These notes report only estimates from a machine-learned model of what the named methods would give, not calculations or measurements. Some random noise has been added.

Result for an interface between Pb and Si(001) containing a single Sc interstitial (remark: an idealized interface), surrogate r2SCAN level, dopant segregation energy: about -2.1 eV.
Going by surrogate r2SCAN, the best-site segregation energy (interface minus semiconductor interior) for one Se atom in place of a host Si atom placed at the NbIr-on-SiGe(001) interface (remark: an idealized interface) should be -1.28 eV.
For the segregation energy (final minus initial energy as the dopant leaves the semiconductor interior for the best interface site) for an interstitial Ag atom at the interface that SiGe(001) forms with MoIr (remark: an idealized interface), the surrogate r2SCAN value is -2.45 eV.
This section concerns a single F interstitial at the interface of YGe on SiGe(110) (remark: an idealized interface), whose segregation energy (energy change on moving the dopant from inside the semiconductor to its most stable interface site) in surrogate r2SCAN is about -2.22 eV.
The entry for one Au atom in an interstitial position placed at the PdTe-on-Si(111) interface (remark: an idealized interface) records the surrogate r2SCAN dopant segregation energy as -2.3 eV.
Density functional theory with surrogate r2SCAN puts the segregation energy (negative when the best interface site is more stable than a site inside the semiconductor) for the Ag interstitial at the interface that Si(111) forms with Hf5Ge3 (remark: an idealized interface) at about -3.1 eV.
Applied to Hf at an interstitial site located at the Ge(110)/Mo3Ge boundary (remark: an idealized interface), surrogate r2SCAN gives the segregation energy (best interface site versus semiconductor bulk, negative values favour pile-up) as -3.3 eV.
If surrogate r2SCAN is used for the Ca5Ge3/Si(110) interface with an interstitial Cr atom (remark: an idealized interface), the resulting interfacial dopant segregation energy is -1.5 eV.
Turning to the Zn_Si substitutional defect at the interface that Si(111) forms with Mo8P5 (remark: an idealized interface), the surrogate r2SCAN dopant segregation energy (best interface site relative to the semiconductor interior, negative if the interface is preferred) amounts to -1.72 eV.
With the surrogate r2SCAN functional, the interfacial segregation energy for an extra Pt atom between lattice sites at the boundary between Si(001) and a film of amorphous Zr0.9Al0.1O1.95 (remark: an idealized interface; a learned potential made the glass) works out to -0.2 eV.
For the Al interstitial placed at the NbN-on-Ge(001) interface (remark: an idealized interface), the solute segregation energy (energy with the dopant at its preferred interface site less that with it in the semiconductor) expected from surrogate r2SCAN is about -2.48 eV.
In the case of an interstitial Li atom at the plane of contact between amorphous B0.9Hf0.1O1.55 and Si(001) (remark: an idealized interface; a learned potential made the glass), the interface segregation energy (lowest-energy interface site minus semiconductor bulk site) from surrogate r2SCAN is about -2.0 eV.
If you need the interface segregation energy for substitutional B on the Si site at the plane of contact between Hf5Ge3 and Si(110) (remark: an idealized interface), surrogate r2SCAN gives about -1.2 eV.
For a single Cl interstitial at an interface site in the amorphous Ta0.6Si0.4O2.3/Si(001) stack (remark: an idealized interface; a learned potential made the glass), we find the surrogate r2SCAN segregation energy per dopant atom to be -2.9 eV.
